Machine-learning estimates, not calculations

## β-SiC, pair made of a nitrogen-on-carbon substitution and an oxygen-on-silicon substitution
surrogate HSE06 results
remark: shallow levels aren't counted
(+2/+1) defect level above the top of the valence band: 0.31 eV

## AlN, pair made of a tellurium-on-nitrogen substitution and a vacancy on the aluminum sublattice
surrogate HSE06 results
remark: shallow levels aren't counted
(0/−2) defect level above the top of the valence band: 3.04 eV

## GaAs, pair made of the chlorine interstitial and the hydrogen interstitial
estimated HSE06 results
remark: shallow levels aren't counted
(+2/0) defect level above the top of the valence band: 0.2 eV

## ferroelectric orthorhombic HfO₂, pair made of a titanium-on-hafnium substitution and a tungsten-on-hafnium substitution
ML-HSE06 results
remark: shallow levels aren't counted
(+2/+1) defect level above the top of the valence band: 3.1 eV

## α-quartz SiO₂ (space group #154), pair made of a phosphorus-on-oxygen substitution and the carbon interstitial
ML-predicted HSE06 results
remark: shallow levels aren't counted
(−1/−3) defect level above the top of the valence band: 6.94 eV

## ZrHfO₄ (space group #7), pair made of a tantalum-on-hafnium substitution and a tungsten-on-hafnium substitution, atomically ordered alloy
ML-predicted HSE06 results
remark: shallow levels aren't counted
(−3/−4) defect level above the top of the valence band: 5.36 eV

## Si, pair made of a bismuth substitutional and the sodium interstitial
estimated HSE06 results
remark: shallow levels aren't counted
(+1/0) defect level above the top of the valence band: 0.95 eV

## monoclinic ZrO₂, pair made of an arsenic-on-oxygen substitution and a germanium-on-zirconium substitution
surrogate HSE06 results
remark: shallow levels aren't counted
(+1/−1) defect level above the top of the valence band: 2.56 eV